# Learned estimates of DFT results (not first-principles results)

compound; symmetry; system; functional; remark; result
Ba17Mg4AgAu; P4/mmm, tetragonal; -; ML-r2SCAN; -; plasma frequency 1.69 eV
ZrTiSiO6; P321; -; ML-PBEsol; -; shear modulus 97 GPa
NaIn5S8; F-43m, cubic; Tm_Na; ML-r2SCAN with HSE06 band edges; "further charges may be stable; 4f levels left out"; transition level above valence band (+1/0) 1.38 eV
LiNiPd2; P4/mmm; (001) surface; ML-r2SCAN; -; surface energy 1.45 J/m2
Fe(110)–monolayer GaSe interface; -; -; ML-r2SCAN+rVV10 with HSE06 band edges; this method failed a lab check; electron barrier 0.85 eV
BeLaFeWO6; C2/c, monoclinic; -; ML-r2SCAN+U+rVV10; -; bulk modulus 168 GPa
In in Ti at 550 K; -; -; ML-r2SCAN; -; free energy of segregation to grain boundaries -0.23 eV
amorphous SiO2/HfO2 with an oxide layer of Ag, at 10.9×10¹⁴ cations/cm²; -; -; ML-r2SCAN; "a learned potential made the glass; this method failed a lab check; the HfO2 is largely crystalline"; threshold shift -0.945 V
InAs–AlPSb (87.5% Sb) heterointerface on InP(001); -; -; ML-HSE06+SOC; this method failed a lab check; hole barrier from the first layer into the second -0.19 eV
FeScW2O8; P-1, triclinic; In_Sc, at the defect's most favorable μ limit; ML-r2SCAN with HSE06 band edges; further charges may be stable; formation energy with Fermi level in mid gap 0.69 eV
Ba2NiRuTe6; P-6m2, hexagonal; -; ML-r2SCAN; -; shear modulus 15.8 GPa
LiY8Cu3P4O8; Aem2, orthorhombic; -; ML-r2SCAN; -; formation energy -2.67 eV/atom
cubic SrZrO3(110)/cubic Ge(110), coincidence cell 2; -; -; ML-r2SCAN+rVV10; this method failed a lab check; work of separation 1.35 J/m²
CoSbPO6; P-31c; -; ML-HSE06; -; estimated band gap 4.19 eV
Cd8S7O; F-43m, cubic; diffusion of interstitial cadmium, ion charge: 2, path: the easiest; ML-r2SCAN+rVV10 on a learned potential's paths; -; migration barrier 0.57 eV
TaVO4F2; P1, triclinic; -; ML-r2SCAN+rVV10; -; estimated band gap 2.48 eV